Estimated by a model fitted to DFT

Hf0.5Zr0.5O2 in hafnia's polar orthorhombic form, with Hf and Zr in alternate (001) planes, nearest-neighbour configuration of Sc occupying one Hf site and one Ba atom in place of a host Zr atom; ML-predicted HSE06; energy gain upon Ba_Zr(+1) + Sc_Hf(-1) → Ba_Zr–Sc_Hf(0): 0.75 eV
quartz-type GeO2, In_Ge-Se_O complex; ML-predicted HSE06; binding energy of the neutral pair: 1.79 eV
theta-Al2O3 in C2/m, Mg on Al's site next to Mg on Al's site; ML-HSE06; charge-conserving binding energy for Mg_Al(0) + Mg_Al(0) → Mg_Al–Mg_Al(0): 0.42 eV
diamond cubic Si, Ag on Si's site next to interstitial Si; surrogate HSE06; binding energy of the +1 complex: 3.14 eV